Predictions of a model fitted to DFT for known or invented materials (not simulated directly):

| compound | theory | remark | VBO (first layer relative to the second layer) [eV] |
|---|---|---|---|
| β-Al0.75In0.5Ga0.75O3/β-Al1.5In0.25Ga0.25O3 interface, pseudomorphic on β-Ga2O3(001) | an ML model of a dielectric-dependent hybrid+SOC | this method failed a lab check | 0.4 |